Estimates, from a fitted model

For each compound: ML-estimated thermal conductivity [W/mK]; ML-estimated bulk modulus [GPa]; ML-estimated average atomic volume [Å³ per atom]; ML-estimated melting point [K]; ML-estimated formation enthalpy per atom [eV per atom]
Al0.41In0.59As | 5.9 67 25.4 1315 -0.42
Na3YP2Se3S4 | 0.96 28 24.3 976 -1.14
RbBaF3 | 1.89 38 22.0 1299 -3.64
Cd0.08Mn0.92Te | 1.69 37 26.6 1307 -0.53
RuZn2Se4 | 2.08 50 21.7 1209 -0.56
Sb3Se4 | 0.93 30 27.5 851 -0.25
Si2.25Ge0.75N3.71O0.22 | 19.3 190 11.47 2027 -1.10
PtSn3 | 17.6 90 22.5 967 -0.39
Tl6TeI4 | 0.313 17 37.9 727 -0.52
MnGeSb2 | 8.6 47 25.3 783 -0.08
Ce3Si1.85Ge0.15 | 1.22 53 26.8 1568 -0.75
Sr0.5Ca0.5F2 | 4.36 73 14.88 1548 -4.24
BOF | 7.7 16 11.22 448 -2.82
SrAg2GeSe4 | 0.51 41 25.3 1119 -0.77
DyInO3 | 9.1 170 13.99 2344 -2.92
Nd2Ti2Sb2O3 | 2.23 90 18.37 1890 -2.42